{"formula": "ordered BeTe0.25Se0.75", "sg": "I-42m", "case": "(001) face", "xc": "ML-r2SCAN+rVV10", "ionization energy [eV]": 5.88}
{"formula": "Ba2F6Hg", "sg": "P-3m1", "case": "(01-12) face", "xc": "ML-DFT-r2SCAN", "ionization energy [eV]": 7.08}